Machine-learning estimates, not calculations

| crystal | space group | system | theory | remark | result |
|---|---|---|---|---|---|
| HfO2 | Pca21 | In on Hf's site next to Te on O's site | ML-estimated HSE06 | shallow levels aren't counted | (5+/7+) CTL above the VBM 0.59 eV |
| 4H-carborundum | - | platinum substituting for carbon neighboring oxygen substituting for carbon | ML-HSE06 | - | association energy (energy cost of separating the pair) for O_{C}•• + Pt_{C}× ⇌ (O_{C}–Pt_{C})•• 0.77 eV |
| ordered Hf0.5Zr0.5O2 | Pc | strontium substituting for hafnium neighboring beryllium substituting for hafnium, an ordered alloy | surrogate HSE06 | - | association energy (energy cost of separating the pair) for Fermi energy at the conduction band edge -0.04 eV |
| monoclinic ZrO2 | P21/c | Ba on Zr's site next to In on Zr's site | ML-predicted HSE06 | shallow levels aren't counted | (-/0) CTL above the VBM 0.83 eV |
| low quartz (silicon(IV) oxide) | - | silicon on the oxygen site neighboring germanium substituting for silicon | surrogate HSE06 | shallow levels aren't counted | (3+/4+) CTL above the VBM 0.35 eV |
| GaN | P63mc | F migration by the interstitial mechanism, wurtzite, charge +1 | ML-r2SCAN | - | migration barrier 1.9 eV |
| 2H-tungsten(IV) selenide | P63/mmc | nitrogen substituting for selenium neighboring potassium substituting for tungsten | ML-HSE06 | - | association energy (energy cost of separating the pair) for neutral pair from neutral constituents 1.24 eV |
| ZnSe (zinc monoselenide) | - | scandium substituting for zinc neighboring indium substituting for zinc | estimated HSE06 | - | association energy (energy cost of separating the pair) for In_{Zn}• + Sc_{Zn}• ⇌ (In_{Zn}–Sc_{Zn})•• -0.28 eV |